Rough figures, taken from calculations and perturbed at random.

For reference, the approximate HSE06 hybrid DFT charge-state transition level (+1/0) referenced to the VBM for the titanium-aluminum pair (Ti_{Hf}–Al_{Si}) in HfO₄Si (I4₁/amd, #141) is about -0.27 eV.
Approximate HSE06 hybrid DFT | interstitial gallium diffusion in zinc-blende SeZn (q=+1) | 3D migration barrier | 1.15 eV
Q: What is the approximate r2SCAN+rVV10 with HSE06 band edges VBO (AgGaSe₂ relative to BaZnO₂) for BaZnO₂(011̄2) covered by AgGaSe₂(101)? A: about 1.34 eV.
When R3m GeTe(11-20) on Fm-3m MgO(100) is treated with approximate r2SCAN+rVV10, the work of separation per unit area is about 0.71 J/m^2.
In the approximate HSE06 + SOC description of the interface of In₀.₄₃₇₅Ga₀.₅₆₂₅As₀.₀₆₂₅P₀.₉₃₇₅ with GaAsP (P content 62.5%) on GaAs₀.₃₇₅P₀.₆₂₅(001), the VBO (In₀.₄₃₇₅Ga₀.₅₆₂₅As₀.₀₆₂₅P₀.₉₃₇₅ relative to GaAs₀.₃₇₅P₀.₆₂₅) is 0.08 eV.
When Li₂CeP₂(0001) covered by As₂Te₃(001) is treated with approximate r2SCAN+rVV10 with HSE06 band edges, the VBO (As₂Te₃ relative to Li₂CeP₂) is 0.32 eV.
The approximate r2SCAN (VASP, relaxed) data give the E_seg relative to the bulk for the a-Ti₀.₅₀Si₀.₅₀/Si contact with Si-site Sn in the film (wide sample #4, site #22, neighbors 8 × Ti, 2 × Si) as about 0.41 eV.
The E_seg relative to the bulk obtained with approximate r2SCAN (Ansatz, on VASP's structure) for a-Ti₀.₅₀Si₀.₅₀/Si contact sample #2 with Si-site Ga in the film (site #5, neighbors 6 × Ti, 3 × Si) is about -0.1 eV.
In approximate HSE06 hybrid DFT, the binding energy E_b for neutral defects (energy released on pairing) associated with the germanium-fluorine pair (Ge_{Ga}–F_{N}) in wurtzite GaN is about 1.2 eV.
The approximate r2SCAN (VASP, unrelaxed) number for the E_seg relative to the bulk of the In_Si defect coordinated to 3 Ti and 3 Si at site 1 in plane 1 of Si/a-Ti₀.₅₀Si₀.₅₀ junction sample 11 is -1.39 eV.
Our approximate r2SCAN meta-GGA estimate of the 3D migration barrier for interstitial hydrogen diffusion in 3C-CSi (q=+1) is about 0.36 eV.
Checked the approximate HSE06 hybrid DFT segregation energy relative to bulk germanium for an interfacial Mg_Ge or Mg_Si defect in the Ge/Si(110) heterostructure (1.59 × 10¹⁴ atoms per square centimeter) and got 0.02 eV.
The short answer is that the approximate HSE06 hybrid DFT charge-state transition level (+1/0) referenced to the VBM for the vacancy-germanium pair (V_{Ga}–Ge_{Ga}) in wurtzite GaN is 1.21 eV.
Note that the approximate HSE06 hybrid DFT VBO (Si₀.₅Ge₀.₅ relative to Si) for the Si₀.₅Ge₀.₅/Si(111) heterointerface (remark: the alloy is an ordered stand-in) is about 0.4 eV.
Turning to the nitrogen-fluorine pair (N_{O}–F_{O}) in ordered Hf₀.₅Zr₀.₅O₂ (Pc, #7, compositionally ordered alloy), the approximate HSE06 hybrid DFT binding energy E_b for Fermi level at the conduction band minimum (energy released on pairing) amounts to -0.14 eV.
